ML estimates for known or invented materials:

Calculations on a (1 1 0) slab of As2O5 (space group C2/c) with ML-DFT (r2SCAN) yield an estimated band gap energy at the crystal face of 1.91 eV.

With ML-DFT (r2SCAN), we obtain for MnRu3Si8 (space group P4/mmm) an interband part of Im ε(ω) at a photon energy of 3 eV of 15.8.

With ML-DFT (r2SCAN), we obtain for Rb2PdF6 (space group Fm-3m) a total infrared intensity of 1076 km/mol.

With ML-DFT (r2SCAN), we obtain for GaAu3Li (space group P21/m) an average imaginary part of the interband relative permittivity (800–2500 nm) of 47.9.

With ML-r2SCAN+U, we obtain for CoCu3Ra2F12 (space group P-1) a μ_0M of 0.082 T.

With ML-r2SCAN+SOC, we obtain for SrMgMoN2O10 (space group Cmcm) a r2SCAN band gap with spin-orbit coupling of 3.27 eV.

With ML-DFT (r2SCAN), we obtain for SrSi2 (space group P-3m1) an interband part of Im ε(ω) at a photon energy of 0.5 eV of 2.93.

With ML-DFT (r2SCAN), we obtain for Ru3Ga4Sc3Y5 (space group Cc) an interband part of Im ε(ω) at a photon energy of 0.75 eV of 42.1.